These calculated values have been blurred a little, so none is exact

Formula  Space group  System  Functional  Result
orthorhombic Si2N2O  -  interstitial Na diffusion, 1+ charge state  approximate DFT (r2SCAN)  migration barrier (along [0 0 1]) 0.21 eV
InP  F-43m  Fe migration by the vacancy mechanism, zinc-blende, on In's site, paired with a vacancy of In, charge -3, unpaired electrons: 5  approximate DFT (r2SCAN)  migration barrier (in all three dimensions) 1.64 eV